# Machine-learning estimates for real and hypothetical materials (not simulated directly)

crystal, symmetry, case, theory, result
YTi3ReSeNF14, P21/c, at 300 K, ML-DFT (r2SCAN), frequency at which the normalised accumulated lattice thermal conductivity reaches 90% 229 cm⁻¹
HfZn, P4/nmm, -, ML-DFT (r2SCAN), largest gap in the phonon spectrum 0 cm⁻¹
tetragonal La2Au2In, No. 127, -, ML-DFT (r2SCAN), figure of merit ρλ along the optimal transport axis 12.7 ×10⁻¹⁶ Ω m²
monoclinic Rh(SH)2I, No. 11, -, ML-hybrid DFT (HSE06), predicted spin-orbit-corrected direct band-gap energy 1.95 eV
monoclinic Ag2InSbS4, No. 9, -, ML-DFT (r2SCAN), mean phonon frequency 156 cm⁻¹
monoclinic La8CoNi2Pt, No. 10, -, ML-DFT (r2SCAN), paramagnetic Curie temperature θ_p 5 K
tetragonal YPd2SnP, No. 129, -, ML-DFT (r2SCAN), root-mean-square Fermi velocity 6.02 ×10⁵ m/s
CaCeSi2, Pnma, -, ML-DFT (r2SCAN), calculated density 4.07 g/cm³
cubic platinum monogermanide (PtGe), No. 216, -, ML-r2SCAN+rVV10, calculated density 11.8 g/cm³
monoclinic Y2NiIn2, No. 12, -, ML-DFT (r2SCAN), fraction of daylight transmitted by a 10-nm-thick film 33.2 %
hexagonal AlPb, No. 194, -, ML-DFT (r2SCAN), real part ε_1 of the complex permittivity for 633 nm light -26.2
tetragonal Ru2RhSn, No. 123, -, ML-DFT (r2SCAN), mean acoustic wave velocity 3.46 km/s